Machine-learning estimates for materials that may not exist

Calculations on Sr2MnNb6S12 (space group Pmn21) with ML-r2SCAN meta-GGA yield a r2SCAN-calculated ε_inf of 11.4.

Calculations on Hf(0001) on GaPO4(01−12) (berlinite structure) with ML-r2SCAN+rVV10 (remark: this method failed a lab check) yield an interface separation energy of 2.80 J/m2.

Calculations on In0.625Ga0.375P/AlP0.5625Sb0.4375 on InP(001) with ML-HSE06 + spin-orbit coupling (remark: this method failed a lab check) yield a conduction band offset Ec(AlP0.5625Sb0.4375) − Ec(In0.625Ga0.375P) of 0.18 eV.

Calculations on AlGeAu2O4 (space group P212121, no. 19) with ML-HSE06 hybrid DFT yield a predicted band gap of 0.78 eV.